A fitted model's guesses.

orthorhombic Fr₂CoS₂ [Ibam, orthorhombic] was studied in ML-DFT-r2SCAN, where its high-frequency dielectric constant equals 4.5.
LiTa3O8 [Cmcm] was studied in ML-DFT-r2SCAN, where its high-frequency dielectric constant equals 4.1.
Within ML-DFT-r2SCAN, ZnSiAg2Te2Se2 [Pmm2] is found to have a high-frequency dielectric constant ε∞ (r2SCAN) of 8.
monoclinic Li₄BiCuO₆ [C2, monoclinic] was studied in ML-DFT-HSE06, where its high-frequency dielectric constant equals 4.6.
CeVAsO7 [Pa-3] was studied in ML-DFT-HSE06, where its high-frequency dielectric constant equals 3.9.
orthorhombic HgCdSnS₄ [Imma, orthorhombic] was studied in ML-DFT-r2SCAN, where its high-frequency dielectric constant ε∞ (r2SCAN) equals 7.7.
Within ML-DFT-r2SCAN, monoclinic La₃GaO₆ [C2/m, monoclinic] is found to have a high-frequency dielectric constant of 4.1.
monoclinic Sr₆NiTa₂O₁₂ [C2/m, monoclinic] was studied in ML-r²SCAN+U and HSE06, where its high-frequency dielectric constant equals 3.8.
Within ML-DFT-r2SCAN, Sr4Sb2Se [I-42d] is found to have a high-frequency dielectric constant ε∞ (r2SCAN) of 7.7.
monoclinic La₂HgO₄ [C2/m, monoclinic] was studied in ML-DFT-HSE06, where its high-frequency dielectric constant equals 4.0.
Within ML-r²SCAN+U and HSE06, monoclinic BaTi₂V₃As₃O₁₆ [P2₁/c, monoclinic] is found to have a high-frequency dielectric constant of 4.0.
Within ML-DFT-r2SCAN, monoclinic ScAg₃P₂S₈ [C2/c, monoclinic] is found to have a high-frequency dielectric constant ε∞ (r2SCAN) of 6.0.
Ca4Se3S [P4/mmm] was studied in ML-DFT-HSE06, where its high-frequency dielectric constant equals 4.8.
monoclinic AgZnBS₃ [Cc, monoclinic] was studied in ML-DFT-r2SCAN, where its high-frequency dielectric constant equals 6.2.
Within ML-r²SCAN and HSE06, triclinic Gd₃Nd₁₃O₂₄ [P1, triclinic] is found to have a high-frequency dielectric constant of 3.7.
Within ML-PBE0, tetragonal Ra₁₄Sc₁₄Tl₆SeO₃₇ [P4̄2c, tetragonal] is found to have a high-frequency dielectric constant of 4.4.
Within ML-r²SCAN+U and HSE06, SmFeO3 [Pnma] is found to have a high-frequency dielectric constant of 5.1.
monoclinic HB₃O₅ [P2₁, monoclinic] was studied in ML-r²SCAN and PBEsol+U, where its high-frequency dielectric constant equals 2.8.
trigonal DyCrB₄N₂O₆ [P3̄, trigonal] was studied in ML-DFT-HSE06, where its high-frequency dielectric constant equals 3.6.
orthorhombic BaAlO(BO₃) [Cccm, orthorhombic] was studied in ML-DFT-r2SCAN, where its high-frequency dielectric constant equals 2.7.
tetragonal Ru₂GeO₆ [P4₂/mnm, tetragonal] was studied in ML-DFT-r2SCAN, where its high-frequency dielectric constant ε∞ (r2SCAN) equals 10.
Within ML-DFT-r2SCAN, monoclinic NaCaHgAlS₄ [Pc, monoclinic] is found to have a high-frequency dielectric constant of 4.5.
Within ML-r²SCAN and r²SCAN+rVV10, Sn3Pd2N10O30F10 [P21] is found to have a high-frequency dielectric constant of 2.7.
Within ML-DFT-HSE06, triclinic Bi₆MgO₄(PO₄)₄ [P1̄, triclinic] is found to have a high-frequency dielectric constant of 4.0.
monoclinic SrMn(PO₄)₂ [C2/m, monoclinic] was studied in ML-DFT-HSE06, where its high-frequency dielectric constant equals 3.5.
Within ML-DFT-HSE06, triclinic Sb₂As₆S₂₁O₇ [P1̄, triclinic] is found to have a high-frequency dielectric constant of 5.0.
hexagonal CaAgP [P6₃/mmc, hexagonal] was studied in ML-DFT-HSE06, where its high-frequency dielectric constant equals 11.
Within ML-r²SCAN and r²SCAN+rVV10, monoclinic AcSbS₃ [P2₁/m, monoclinic] is found to have a high-frequency dielectric constant of 8.
Within ML-DFT-HSE06, monoclinic Ca₂HfSe₄ [P2₁/c, monoclinic] is found to have a high-frequency dielectric constant of 6.5.
trigonal calcium closo-dodecaborate [P31c, trigonal] was studied in ML-DFT-HSE06, where its high-frequency dielectric constant equals 3.0.
tetragonal Ba₆Mg₂MnHfMo₂O₁₈ [I4/mmm, tetragonal] was studied in ML-DFT-HSE06, where its high-frequency dielectric constant equals 4.7.
cubic potassium tetraselenoantimonate [I4̄3m, cubic] was studied in ML-DFT-r2SCAN, where its high-frequency dielectric constant ε∞ (r2SCAN) equals 4.4.